Neural-network predictions:

Calculations on NiSb on O-terminated diamond(001) with ML-r2SCAN with HSE06 band edges (remark: this method failed a lab check) yield a Schottky barrier Φn of 3.01 eV.

With ML-r2SCAN with HSE06 band edges, we obtain for LaH₂ on top of SiGe(110) (remark: this method failed a lab check) a Schottky barrier Φn of 0.58 eV.

Calculations on Mg₂Cu on top of Ga₂AsSb(001) with ML-r2SCAN with HSE06 band edges (remark: this method failed a lab check) yield a Schottky barrier Φn of -0.04 eV.

With ML-r2SCAN with HSE06 band edges, we obtain for TiC on top of GaSb(001) (remark: this method failed a lab check) a Schottky barrier Φn of 0.27 eV.

Calculations on NiZn on top of InAlP₂(001) with ML-r2SCAN with HSE06 band edges (remark: this method failed a lab check) yield a Schottky barrier Φn of 1.06 eV.

With ML-r2SCAN with HSE06 band edges, we obtain for PdCu on top of 4H-SiC(0001) (remark: this method failed a lab check) a Schottky barrier Φn of 1.57 eV.

With ML-r2SCAN with HSE06 band edges, we obtain for VRh₃ on top of AlGaSb₂(110) (remark: this method failed a lab check) a Schottky barrier Φn of 0.53 eV.

With ML-r2SCAN with HSE06 band edges, we obtain for ScIn₃ on top of c-BN(110) (remark: this method failed a lab check) a Schottky barrier Φn of 2.46 eV.

Calculations on NbGa₃ on top of Ge(110) with ML-r2SCAN with HSE06 band edges (remark: this method failed a lab check) yield a Schottky barrier Φn of 0.55 eV.

Calculations on Ca₅Au₃ on top of AlSb(110) with ML-r2SCAN with HSE06 band edges (remark: this method failed a lab check) yield a Schottky barrier Φn of 0.72 eV.

With ML-r2SCAN with HSE06 band edges, we obtain for ReSi on top of ZnO(0001) (remark: this method failed a lab check) a Schottky barrier Φn of -0.76 eV.

Calculations on Co on AlN(10-10) with ML-r2SCAN with HSE06 band edges (remark: this method failed a lab check) yield a Schottky barrier Φn of 3.01 eV.

Calculations on Nb3Se4 on AlN(0001) with ML-r2SCAN with HSE06 band edges (remark: this method failed a lab check) yield a Schottky barrier Φn of 1.77 eV.

Calculations on MgRh on ZnO(0001) with ML-r2SCAN with HSE06 band edges (remark: this method failed a lab check) yield a Schottky barrier Φn of -0.07 eV.

Calculations on Mg₂Y on top of CdZnTe₂(001) with ML-r2SCAN with HSE06 band edges (remark: this method failed a lab check) yield a Schottky barrier Φn of 0.31 eV.

With ML-r2SCAN with HSE06 band edges, we obtain for Ta2Co on H-terminated diamond(110) (remark: this method failed a lab check) a Schottky barrier Φn of 4.71 eV.